{"formula": "AlTaW₂O₈", "sg": "No. 13", "xc": "ML-r2SCAN+U", "effective mass of holes [m0]": 5.8}